Output of a DFT surrogate for materials that may not exist (not first-principles results)

We ran ML-r2SCAN+rVV10 on Cr15Ta16TeO88 in R3m, #160 and found that its m_h* is 10.9 m₀.
We ran ML-r2SCAN meta-GGA on CaIn3Ag2 in P-6m2, #187 and found that its G-modulus is 19.4 GPa.